Estimates, from a fitted model

Columns: ML-estimated Debye temperature [K]; ML-estimated volume per atom [Å³ per atom]; ML-estimated Hill shear modulus [GPa]; ML-estimated highest phonon frequency [cm^-1]
YGa1.54Al0.46, 348 21.1 56 320
CrI, 151 27.7 11.6 230
GdIr₃P₂, 294 15.56 91 420
CaBi₂Pd₂, 152 23.6 15.6 170
TeAs₂, 222 25.0 25.1 220
DyBHf, 286 19.00 55 480
Im-3 Ni4Sb6.8Sn5.2, 252 22.7 42.7 220
Fe₃Bi₄Pd₆Se₉, 174 20.6 21.6 230
BaNiSb₂ (#63), 227 27.4 27.2 200
Er₂Y₅Pt₂Te₂, 210 26.8 30.1 180
BaP2Pd2, 263 20.1 37.9 320
CsHSe, 128 29.9 6.6 2000
Mn₃In₂Cu₉P₇, 298 14.69 42.7 340
TiGeRh (#216), 350 15.07 71 310
Pb₁.₇Bi₀.₃Pd, 155 23.5 20.5 150
Ti₅Ru₃, 437 15.00 87 320
Na₁.₈Li₀.₂CuP₂O₇ (#14), 400 12.58 23.4 1200
VNdSn₃, 243 23.5 42.9 230
SrMn, 179 31.8 12.1 200
ZrIn₃, 293 22.1 52 180
Ti₁.₉₂Mn₁.₀₈, 435 15.06 59 320
CaCu₂As₁.₅₈Sb₀.₄₂ (#139), 238 18.50 25.6 230
Sm₁₀AgCd₃, 186 29.8 22.7 140
NbBRh (#62), 453 12.15 133 580
MnCoRe, 386 12.70 114 300
Pm ZrAl2Zn2Pd2As4, 293 18.02 42.7 340
SrSmGe₃, 254 24.0 31.1 230
Ibam AuCoTe2, 203 22.0 29.2 230
Ta₀.₈₆Mo₀.₁₄, 274 17.76 75 200
Ni₅HgAs, 305 12.89 56 300
Ca₂Zn₃As₂O₂, 320 16.58 45.5 460
Cs₁.₈₈W₀.₁₂Mo, 82.2 51.1 3.88 230